Surrogate-model predictions

[ML-predicted HSE06] GeO2, interstitial Bi atoms carrying total charge +3, α-quartz: migration barrier = 1.03 eV
[ML-r2SCAN] SiC [P63mc], In migration by the vacancy mechanism, 4H, on Si's site, paired with a vacancy of Si, charge 0: rate-limiting migration barrier = 5.95 eV
[estimated HSE06] Al2O3 [R-3c], Sc on interstitial sites carrying total charge +1, corundum: hopping barrier for long-range diffusion = 2.54 eV
[surrogate HSE06] TiO2 [P42/mnm], As migration by the vacancy mechanism, rutile, on O's site, paired with a vacancy of O, charge +1: migration enthalpy = 1.89 eV
[ML-estimated r2SCAN] HfO2 [Pca21], N hopping via vacancies, polar orthorhombic, on O's site, paired with a vacancy of O, charge +1: migration barrier = 1.24 eV
[surrogate r2SCAN] ZnTe [F-43m], Cr migration by the interstitial mechanism, zinc-blende, charge +3: migration barrier = 1.06 eV
[ML-estimated HSE06] GaSb [F-43m], silicon migration by the interstitial mechanism, zinc-blende, charge 0: rate-limiting migration barrier = 0.59 eV
[ML-predicted HSE06] ZrSiO4 [I41/amd], Pd migration by the interstitial mechanism, zircon-type, charge +1: migration barrier = 0.3 eV
[ML-estimated r2SCAN] ZnS [F-43m], substitutional Nb on the Zn sublattice diffusing with a Zn vacancy [-1], zinc-blende: long-range migration barrier = 1.61 eV
[estimated r2SCAN] ZrN, Pt_N–V_N complex, rock-salt: diffusion barrier = 3.78 eV
[estimated HSE06] zinc-blende CdTe, diffusing Mo interstitials carrying total charge +4: hopping barrier for long-range diffusion = 1.44 eV
[surrogate r2SCAN] Ag [Fm-3m], F substituting Ag and migrating via a Ag vacancy, fcc: activation energy for migration = 0.49 eV
[ML-estimated r2SCAN] rock-salt TaC, Ag(Ta) diffusing via V(Ta): migration barrier = 4.31 eV
[ML-HSE06] bixbyite In2O3, substitutional Re on the In sublattice diffusing with a In vacancy in the +1 charge state: energy barrier for diffusion (excluding formation) = 3.37 eV
[surrogate r2SCAN] zinc-blende ZnSe, 0 state of Fe on Zn moving with a neighbouring V_Zn: long-range migration barrier = 1.54 eV
[ML-predicted HSE06] YOF, interstitial Cd atom, q = +2, rhombohedral: migration energy = 1.52 eV
[surrogate HSE06] LiTaO3, Sn on interstitial sites, q = 0, rhombohedral: activation energy for migration = 1.07 eV
[ML-estimated r2SCAN] AlAs, La in interstitial configuration, q = +1, zinc-blende: rate-limiting migration barrier = 1.48 eV
[surrogate HSE06] zinc-blende InP, Pt_int [+1]: migration energy = 0.57 eV
[ML-estimated r2SCAN] CoSi2 [Fm-3m], nickel migration by the vacancy mechanism, fluorite-type, on Si's site, paired with a vacancy of Si: migration barrier = 1.93 eV
[surrogate r2SCAN] diamond, O on the C site paired with a C vacancy in the +2 charge state: migration barrier = 6.85 eV
[ML-predicted HSE06] BeO [P63mc], C(i) carrying total charge 0, wurtzite: migration barrier = 1.92 eV
[ML-predicted r2SCAN] La2O3 [P-3m1], migration of interstitial Co, hexagonal, charge +2: kinetic barrier to long-range diffusion = 0.95 eV
[ML-r2SCAN] BAs, diffusing Ta interstitials in charge state -1, zinc-blende: hopping barrier for long-range diffusion = 2.51 eV